| Formula | Space group | System | Functional | Remark | Result |
|---|---|---|---|---|---|
| YAgSe2 (yttrium silver selenide) | No. 19 | - | ML-DFT (r2SCAN) | - | energy of formation -1.43 eV/atom |
| Sc2Au2Bi intermetallic | No. 65 | - | ML-r2SCAN+rVV10 | - | energy of formation -0.74 eV/atom |
| Ag2PtGe2 (silver platinum germanide) | No. 12 | - | ML-DFT (r2SCAN) | - | energy of formation -0.07 eV/atom |
| La2Zn3Bi2O9 (lanthanum zinc bismuth oxide) | No. 20 | hydrogen interstitial | ML-DD-RSH-CAM | further charges may be stable | transition level above valence band (+1/0) 3.47 eV |
| Ca3PbS4 (calcium lead sulfide) | No. 166 | bismuth atom occupying a lead lattice site | ML-hybrid DFT (HSE06) | further charges may be stable | transition level above valence band (+1/0) 2.08 eV |
| ZnHgO2 (zinc mercury oxide) | No. 166 | (11-20) slab, from the bulk band edges | ML-DFT (r2SCAN) | - | ionization energy 5.62 eV |
| TiY7Si8O28 | No. 1 | - | ML-DFT (r2SCAN) | - | predicted band gap 1.16 eV |
| La2IrAg intermetallic | No. 11 | - | ML-DFT (r2SCAN) | - | plasma frequency 3.63 eV |